# Machine-learning estimates for known or invented materials (not calculations)

[ML-r²SCAN on a learned potential's paths] orthorhombic CoNi2 (Immm, no. 71), Ni vacancy migration, path: the easiest: migration barrier = 1.2 eV
[ML-r²SCAN+rVV10 on a learned potential's paths] tetragonal Tl2TeSe (P-421c, no. 114), Te vacancy migration, ion charge: -2, path: the easiest: migration barrier = 0.9 eV
[ML-r²SCAN on a learned potential's paths] orthorhombic CaLa2O4 (Pnma, no. 62), Ca vacancy migration, ion charge: 2, path: the easiest: migration barrier = 0.9 eV
[ML-r²SCAN on a learned potential's paths] orthorhombic LaAlO3 (Pnma, no. 62), La vacancy migration, ion charge: 3, path: the easiest: migration barrier = 4.4 eV
[ML-r²SCAN on a learned potential's paths] ZrSi2 (Cmcm), Si migration by the interstitial mechanism, path: the easiest: migration barrier = 0.8 eV
[ML-r²SCAN+rVV10 on a learned potential's paths] orthorhombic Sr3CuO (Cccm, no. 66), O diffusing interstitially, path: the easiest: migration barrier = 0.8 eV
[ML-HSE06 on a learned potential's paths] BiCd2SbO6 (P21), Cd migration by the vacancy mechanism, charge: 2, path: the easiest: migration barrier = 1.7 eV
[ML-HSE06 on a learned potential's paths] AlTaO4 (Cmmm), Ta migration by the interstitial mechanism, charge: 2, path: the easiest: migration barrier = 1.7 eV
[ML-HSE06 on a learned potential's paths] orthorhombic Li2SiTeS2 (Cmc21, no. 36), Si vacancy migration, ion charge: 2, path: the easiest: migration barrier = 0.9 eV
[ML-HSE06 on a learned potential's paths] hexagonal BaHfSi3O9 (P-6c2, no. 188), Ba vacancy migration, ion charge: 2, path: the easiest: migration barrier = 1.6 eV
[ML-r²SCAN on a learned potential's paths] monoclinic BaB5O7N (P21, no. 4), N vacancy migration, ion charge: 3, path: the easiest: migration barrier = 2.6 eV
[ML-HSE06 on a learned potential's paths] Na2Ca(NO3)4 (P21/c), Na migration by the interstitial mechanism, charge: 1, path: the easiest: migration barrier = 0.4 eV